Estimates from a network trained on simulations:

Al₄Ba₄Se₅Te₉ (P4/nbm)
functional: ML-r2SCAN+rVV10
hole eff. mass (c direction): 1.43 m0

Co₂O₆SbV (R3)
functional: ML-r2SCAN+U
hole eff. mass (c direction): 10.4 m0